crystal; space group; system; theory; ionization energy [eV]
FrRb4I5(0001) surface; R-3m, rhombohedral; -; ML-r²SCAN+rVV10; 5.34
Lu2Mn2O5; P-3m1; (10-10) surface; ML-r²SCAN; 3.95
Zn3Si3Ge2As8(101) surface; I-4, tetragonal; -; ML-r²SCAN; 4.95
K3Fe2O4(010) surface; Fdd2, orthorhombic; -; ML-r²SCAN; 1.72
RbNaTiO3(110) surface; C2/c, monoclinic; -; ML-r²SCAN; 3.93
Ta2Zn2TePdO11(10-1) surface; P21, monoclinic; -; ML-r²SCAN+U; 6.56
SrAlGaP4; P-4m2; (110) surface; ML-r²SCAN; 4.21
Cs3SnPoAsS9(0001) surface; P-3m1, trigonal; -; ML-r²SCAN+rVV10; 4.46